Surrogate-model predictions

* CsCl-type PrHg(111) with a cubic La(110) overlayer: ML-predicted r2SCAN+rVV10 separation work 1.94 J m⁻²
* P-AuBr(001) with a cubic TiC(100) overlayer: ML-predicted r2SCAN+rVV10 (remark: this method failed a lab check: work of separation) separation work 0.36 J m⁻²